ML estimates for real and hypothetical materials:

- junction between In0.0625Al0.4375Ga0.5As0.6875Sb0.3125 and In0.1875Al0.8125As0.9375Sb0.0625 grown on In0.75Al0.25As(001): ML-HSE06+SOC (remark: this method failed a lab check) electron barrier from In0.0625Al0.4375Ga0.5As0.6875Sb0.3125 into In0.1875Al0.8125As0.9375Sb0.0625 0.13 eV
- junction between InxGa1−xP (x = 0.5) and Al0.5625Ga0.4375As0.375Sb0.625 grown on AlAs0.75Sb0.25(001): ML-HSE06+SOC (remark: this method failed a lab check) electron barrier from In0.5Ga0.5P into Al0.5625Ga0.4375As0.375Sb0.625 0.37 eV
- junction between InxAl1−xN (x = 0.0625) and AlxGa1−xN (x = 0.125) grown on Al0.625Ga0.375N(0001): ML-HSE06+SOC (remark: this method failed a lab check) electron barrier from In0.0625Al0.9375N into Al0.125Ga0.875N -0.84 eV
- junction between InxGa1−xSb (x = 0.125) and InxAl1−xSb (x = 0.125) grown on Al0.125Ga0.875Sb(001): ML-HSE06+SOC (remark: this method failed a lab check) electron barrier from In0.125Ga0.875Sb into In0.125Al0.875Sb 0.54 eV
- junction between AlAs and In0.3125Ga0.6875As0.875P0.125 grown on InP(001): ML-HSE06+SOC (remark: this method failed a lab check) electron barrier from AlAs into In0.3125Ga0.6875As0.875P0.125 -0.51 eV
- AlAs0.3125P0.6875/AlAs0.625P0.375 on Al0.3125Ga0.6875As(001): ML-HSE06+SOC (remark: this method failed a lab check) electron barrier from AlAs0.3125P0.6875 into AlAs0.625P0.375 0.14 eV
- junction between ZnxCd1−xSe (x = 0.5) and AlAs1−xSbx (x = 0.75) grown on GaAs(110): ML-HSE06+SOC (remark: this method failed a lab check) electron barrier from Zn0.5Cd0.5Se into AlAs0.25Sb0.75 0.24 eV
- junction between GaAs and AlAs1−xSbx (x = 0.4375) grown on GaAs(110): ML-HSE06+SOC (remark: this method failed a lab check) electron barrier from GaAs into AlAs0.5625Sb0.4375 -0.13 eV
- junction between Si1−xGex (x = 0.46875) and MgSe grown on Ge(110): ML-HSE06+SOC (remark: this method failed a lab check) electron barrier from Si0.53125Ge0.46875 into MgSe 0.41 eV
- junction between In0.125Al0.625Ga0.25N and MgxZn1−xO (x = 0.375) grown on Cd0.25Zn0.75O(0001): ML-HSE06+SOC (remark: this method failed a lab check) electron barrier from In0.125Al0.625Ga0.25N into Mg0.375Zn0.625O -0.16 eV
- junction between InxGa1−xAs (x = 0.8125) and Al0.9375Ga0.0625As0.0625Sb0.9375 grown on AlAs0.5Sb0.5(001): ML-HSE06+SOC (remark: this method failed a lab check) electron barrier from In0.8125Ga0.1875As into Al0.9375Ga0.0625As0.0625Sb0.9375 1.07 eV
- junction between InxGa1−xAs (x = 0.5625) and InxAl1−xAs (x = 0.3125) grown on InAs(001): ML-HSE06+SOC (remark: this method failed a lab check) electron barrier from In0.5625Ga0.4375As into In0.3125Al0.6875As 0.81 eV
- junction between InxAl1−xAs (x = 0.9375) and Si1−xSnx (x = 0.0625) grown on InP(001): ML-HSE06+SOC (remark: this method failed a lab check) electron barrier from In0.9375Al0.0625As into Si0.9375Sn0.0625 0.03 eV
- junction between AlAs1−xSbx (x = 0.3125) and GaAs1−xSbx (x = 0.5625) grown on InP(110): ML-HSE06+SOC (remark: this method failed a lab check) electron barrier from AlAs0.6875Sb0.3125 into GaAs0.4375Sb0.5625 -0.29 eV
- junction between InxGa1−xP (x = 0.75) and Hg0.625Zn0.375S0.1875Se0.625Te0.1875 grown on ZnTe(001): ML-HSE06+SOC (remark: this method failed a lab check) electron barrier from In0.75Ga0.25P into Hg0.625Zn0.375S0.1875Se0.625Te0.1875 -0.62 eV
- junction between InxGa1−xAs (x = 0.9375) and Zn0.75Cd0.25Se0.1875Te0.8125 grown on InP(110): ML-HSE06+SOC (remark: this method failed a lab check) electron barrier from In0.9375Ga0.0625As into Zn0.75Cd0.25Se0.1875Te0.8125 1.10 eV